KCaF3 [Pnma] by ML-r2SCAN shifted to the HSE06 gap => Abbe number 102
Cs2NaMo3F12 [Pmn2_1, no. 31] by ML-r2SCAN+U shifted to the HSE06 gap => Abbe number 47
NbAsO5 [P1, no. 1] by ML-r2SCAN shifted to the HSE06 gap => Abbe number 28
C12H8BrClN2O4 [P-1, no. 2] by ML-r2SCAN+rVV10 shifted to the HSE06 gap => Abbe number 14